Calculated results with some random noise added

## CdTe, defect pair of cadmium-site gallium and tellurium-site arsenic
approximate HSE06 results
binding energy of the complex (neutral pair from neutral constituents, energy cost of separating the pair): 1.65 eV

## 4H-SiC, defect pair of silicon-site beryllium and silicon-site beryllium
approximate HSE06 results
remark: Be_Si–Be_Si can rearrange into a lower defect
binding energy of the complex (EF at midgap, energy cost of separating the pair): -0.77 eV

## polar orthorhombic HfO₂ (No. 29), defect pair of hafnium-site scandium and hafnium-site aluminum
approximate HSE06 results
binding energy of the complex ((Al_Hf–Sc_Hf)²⁻ formed from Al_Hf⁻ + Sc_Hf⁻, energy cost of separating the pair): -0.44 eV

## BN (F-43m), S on N's site next to Si on B's site
approximate HSE06 results
(0/+) thermodynamic transition level above the valence band edge: 5.02 eV

## alpha-Al₂O₃ (No. 167), defect pair of a vacant oxygen site and aluminum-site hafnium
approximate HSE06 results
binding energy of the complex ((Hf_Al–Va_O)⁰ formed from Hf_Al⁰ + Va_O⁰, energy cost of separating the pair): 1.6 eV

## La₂O₃ (No. 164), cobalt hopping between interstitial positions, hexagonal, neutral charge state, unpaired electrons: 1
approximate r2SCAN results
ΔEm for migration in the (0 0 1) plane: 0.76 eV

## BAs (No. 216), argon hopping between interstitial positions, zinc-blende, neutral charge state
approximate r2SCAN results
migration barrier for 3D percolation: 1.84 eV

## low quartz (SiO₂), defect pair of silicon-site phosphorus and silicon-site magnesium
approximate HSE06 results
(−/0) thermodynamic transition level below the conduction band edge: 5.48 eV

## YF₃ (No. 62), carbon hopping between interstitial positions, orthorhombic, 4+ charge state
approximate r2SCAN results
barrier to migration in the [0 1 0] direction: 1.74 eV

## 2H-WSe2 (P63/mmc), N on Se's site next to a vacancy of W
approximate HSE06 results
binding energy of the complex (EF at the CBM, energy cost of separating the pair): -0.72 eV

## Si, defect pair of carbon in an interstitial position and platinum on a lattice site
approximate HSE06 results
remark: Pt_Si–C_i(0) can rearrange into a lower defect; the host may rearrange around Pt_Si–C_i(0); Pt_Si–C_i can rearrange into a lower defect
binding energy of the complex ((Pt_Si–Cᵢ)⁰ formed from Pt_Si⁰ + Cᵢ⁰, energy cost of separating the pair): 1.68 eV

## Si₃N₄ (No. 176), lithium hopping between interstitial positions, β-phase, 1+ charge state
approximate HSE06 results
barrier to migration in the [0 0 1] direction: 0.51 eV

## zinc-blende GaAs (F-43m), Cu on Ga's site next to Zn on Ga's site
approximate HSE06 results
binding energy of the complex ((Cu_Ga–Zn_Ga)⁰ formed from Cu_Ga⁰ + Zn_Ga⁻ + h⁺, energy cost of separating the pair): 0.03 eV

## AlN, defect pair of aluminum-site lithium and nitrogen-site carbon
approximate HSE06 results
remark: C_N–Li_Al can rearrange into a lower defect
(3−/2−) thermodynamic transition level below the conduction band edge: 2.04 eV

## ordered In₀.₅Ga₀.₅As (No. 115), lithium hopping between interstitial positions, ordered zinc-blende, 1+ charge state
approximate r2SCAN results
ΔEm for migration in the (0 0 1) plane: 0.08 eV

## cubic In₂O₃, defect pair of hydrogen in an interstitial position and indium-site germanium
approximate HSE06 results
binding energy of the complex (neutral pair from neutral constituents, energy cost of separating the pair): 0.03 eV

## BeO (P63mc), Pt migration by the interstitial mechanism, wurtzite, charge +2
approximate r2SCAN results
migration barrier for 3D percolation: 1.13 eV

## ordered Hf₀.₅Zr₀.₅O₂ (No. 7), defect pair of hydrogen in an interstitial position and hydrogen in an interstitial position, chemically ordered alloy
approximate HSE06 results
binding energy of the complex ((Hᵢ–Hᵢ)²⁻ formed from Hᵢ⁻ + Hᵢ⁻, energy cost of separating the pair): -0.02 eV

## GaN, defect pair of nitrogen-site arsenic and nitrogen-site arsenic
approximate HSE06 results
(+/2+) thermodynamic transition level above the valence band edge: 0.78 eV

## Sc₂O₃ (No. 206), bromine hopping between interstitial positions, bixbyite, 1+ charge state
approximate HSE06 results
migration barrier for 3D percolation: 1.63 eV

## m-ZrO₂, defect pair of zirconium-site niobium and zirconium-site calcium
approximate HSE06 results
(2−/−) thermodynamic transition level above the valence band edge: 4.12 eV

## Ge, defect pair of silicon on a lattice site and phosphorus on a lattice site
approximate HSE06 results
binding energy of the complex ((P_Ge–Si_Ge)⁺ formed from P_Ge⁺ + Si_Ge⁰, energy cost of separating the pair): 0.41 eV

## α-quartz GeO2 (P3121), P on Ge's site next to Si on Ge's site
approximate HSE06 results
binding energy of the complex (neutral pair from neutral constituents, energy cost of separating the pair): -0.49 eV

## TiO₂ (No. 141), tin–vacancy pair moving on the titanium sublattice, anatase, 4- charge state
approximate HSE06 results
remark: The r2SCAN search in 96 sites also met a path whose top is at only about 2.1 eV
migration barrier for 3D percolation: 2.64 eV